ML estimates for materials that may not exist (not first-principles results):

hexagonal Hf₂S(10-10) on top of sodalite-type Ca₄Al₆O₁₃(100); ML-r2SCAN+rVV10 (remark: this method failed a lab check); interfacial work of separation: 1.2 J/m²